compound, space group, case, theory, remark, result
La3ZrMo12(1 1 0) surface, C2221, -, ML-DFT-PBEsol, -, surface energy 1.91 J/m2
amorphous Ge15Si25Se37Te23, -, -, an ML model of a learned potential, -, density 3.88 g/cm³
Na3BiMg2O6, C2/m, -, ML-DFT-r2SCAN, -, bulk modulus 96 GPa
Si4AgH18C4N4O4, C2/c, -, ML-r2SCAN+rVV10, -, hole mass 6.6 m_e
Fr4Cs2Se3O3F12, P1, -, ML-DFT-r2SCAN, -, electronic permittivity 2.36
SrCaTl(2 1 0) surface, Pnma, -, ML-DFT-r2SCAN, -, work function 3.00 eV
C10H11ClN2O2S(-2 1 2) surface, P-1, from the bulk band edges, ML-r2SCAN+rVV10, -, ionization energy 5.71 eV
Co(0001) on CaMoO4(001) (scheelite structure), -, -, ML-r2SCAN+rVV10 with HSE06 band edges, -, electron barrier 0.72 eV
RbPN2, I-42d, -, ML-DFT-r2SCAN, -, mean electron effective mass 0.67 m_e
RbTaO3(2 1 0) surface, Pm-3m, -, ML-DFT-r2SCAN, -, ionization energy 5.24 eV
Mn8Al26CuAu5, C2221, -, ML-DFT-r2SCAN, -, formation energy -0.28 eV/atom
BaScClO6, P312, -, ML-DFT-r2SCAN, -, mean electron effective mass 0.97 m_e
SrO2, Pnma, N incorporated on the O sublattice (N_O), ML-DFT-HSE06, further charges may be stable, transition level above valence band (0/-1) 3.14 eV
C17H15N3, P-1, -, ML-r2SCAN+rVV10, -, hole mass 7.8 m_e
V3W, P4/mmm, -, ML-DFT-r2SCAN, -, shear modulus 43.7 GPa
Ag (111) on Al-terminated 211 MAX-type Ti2AlC (0001), -, -, ML-r2SCAN+rVV10, this method failed a lab check, work of separation 2.35 J/m²